Rough figures, taken from calculations and perturbed at random.

Next is nickel in gold at 550 K, where approximate r2SCAN puts the free energy of grain boundary segregation at about -0.3 eV.
As for the junction between the In$_{0.5}$Ga$_{0.5}$As layer and the underlying (001)-oriented InP, the valence band offset E$_v$(In$_{0.5}$Ga$_{0.5}$As) − E$_v$(InP) with approximate r2SCAN comes out at about 0.4 eV.
What does approximate r²SCAN+rVV10 with HSE06 band edges give for the valence band offset E$_v$(bottom layer) − E$_v$(top layer) of ZrSSe on In2Se3-up (remark: this method failed a lab check: barrier for holes)? about -0.2 eV.
Next is Mg on Sc's site next to interstitial H in cubic Sc2O3 (Ia-3), where approximate r2SCAN puts the binding energy of the complex (> 0 is attractive) for Mg$_{\mathrm{Sc}}^{1-}$ + H$_{\mathrm{i}}^{1-}$ → (Mg$_{\mathrm{Sc}}$-H$_{\mathrm{i}}$)$^{2-}$ at about -0.63 eV.
[approximate HSE06 with spin–orbit coupling] The conduction band offset E$_c$(second layer) − E$_c$(first layer) for a Zn$_{0.4375}$Mg$_{0.5625}$S$_{0.25}$Se$_{0.75}$/Ge heterostructure, (110) orientation, at the in-plane lattice constant of Ge (remark: this method failed a lab check: barrier for electrons) is -0.4 eV.
Based on approximate r2SCAN, the upper bound on the migration barrier in the (2 0 $\bar{1}$) plane for Ca$_{\mathrm{i}}$ diffusion in β-gallium sesquioxide (q = +2) is estimated at about 1.86 eV.
For reference, the approximate r2SCAN migration barrier for 3D percolation for diffusion of Al-site vanadium via Al vacancies in aluminium is 1.26 eV.
Using approximate HSE06, we find that the binding energy of the complex (> 0 is attractive) for neutral defects for C on B's site next to Si on B's site in BN (F-43m) is about 2.45 eV.
Our approximate HSE06 estimate of the site-energy difference ΔE (AlN interior − GaN interior) for interstitial Cu at the AlN/GaN(0001) interface (areal density 2.85 × 10¹⁴ cm⁻²) is about 0.64 eV.
If approximate r2SCAN is used for B$_{\mathrm{i}}$ diffusion in α-quartz silicon(IV) oxide (q = +3), the resulting three-dimensional diffusion barrier (upper limit) is 2.12 eV.
The value we adopt for the approximate r2SCAN E$_{seg}$ (relative to bulk InP) of a substitutional B impurity (Al or In site) at the In$_{0.5}$Al$_{0.5}$As/InP(001) interface (areal density 1.43 × 10¹⁴ cm⁻²) is -0.06 eV.
In the case of platinum in ruthenium at 900 K, the free energy of grain boundary segregation from approximate r2SCAN is about -0.33 eV.
